Estimated by a model fitted to DFT

When an orthorhombic SrGd$_{2}$O$_{4}$(001)/monoclinic hafnium oxide (10$\bar{1}$) junction is calculated with ML-estimated r2SCAN+rVV10, the ideal work of separation is 1.46 J/m².

We ran ML-estimated r2SCAN+rVV10 on a hexagonal PtSb(10$\bar{1}$1)/cubic strontium telluride (100) junction (remark: this method failed a lab check: work of separation) and found that its ideal work of separation is 1.01 J/m².

We ran ML-estimated r2SCAN+rVV10 on a B$_{27}$-TiB(101)/cubic niobium-tin(100) junction and found that its ideal work of separation is 4.21 J/m².

We ran ML-estimated r2SCAN+rVV10 on Pm-3m TmIn3(110) on I4/mcm V5Si3(110) and found that its ideal work of separation is 2.76 J/m².

We ran ML-estimated r2SCAN+rVV10 on Pnma ZrGe(001) on Pnma Ir3Si4(100) and found that its ideal work of separation is 2.54 J/m².

We ran ML-estimated r2SCAN+rVV10 on Sn(100) on Li2SiO3(100) (lithium metasilicate structure) (remark: this method failed a lab check: a work of adhesion's change between two substrates) and found that its ideal work of separation is 0.3 J/m².

When an orthorhombic molybdenum diphosphide (111)/L12 HfIr$_{3}$(100) junction is calculated with ML-estimated r2SCAN+rVV10, the ideal work of separation is 4.44 J/m².

We ran ML-estimated r2SCAN+rVV10 on a rutile ruthenium dioxide (110)/cubic lead selenide (110) junction (remark: this method failed a lab check: work of separation) and found that its ideal work of separation is 0.84 J/m².

When Pm-3m NbRh3(100) on Pnma PtSi(011) is calculated with ML-estimated r2SCAN+rVV10, the ideal work of separation is 3.92 J/m².

We ran ML-estimated r2SCAN+rVV10 on P63/mmc Nb2AlC(0001) on R3c BiAlO3(11-20) (remark: this method failed a lab check: work of separation) and found that its ideal work of separation is 3.95 J/m².

When a cubic LaCd(100)/β-Mo$_{2}$N(001) junction is calculated with ML-estimated r2SCAN+rVV10, the ideal work of separation is 2.5 J/m².

When a tetragonal barium trisulfide (001)/orthorhombic germanium monosulfide (001) junction is calculated with ML-estimated r2SCAN+rVV10, the ideal work of separation is 0.25 J/m².

When a cubic LaNi$_{2}$(100)/hcp thallium(10$\bar{1}$0) junction is calculated with ML-estimated r2SCAN+rVV10, the ideal work of separation is 1.75 J/m².

We ran ML-estimated r2SCAN+rVV10 on a platinum(001) coating on beryllium oxide (10$\bar{1}$0) (remark: this method failed a lab check: a work of adhesion's change between two substrates) and found that its ideal work of separation is 0.86 J/m².

We ran ML-estimated r2SCAN+rVV10 on an oP$_{10}$-CrB$_{4}$(100)/monoclinic Pd$_{7}$Se$_{2}$(001) junction and found that its ideal work of separation is 4.06 J/m².

When a lead(001) coating on PdCoO$_{2}$(01$\bar{1}$2) is calculated with ML-estimated r2SCAN+rVV10 (remark: this method has passed no lab check, and failed one on pairs that react), the ideal work of separation is 1.23 J/m².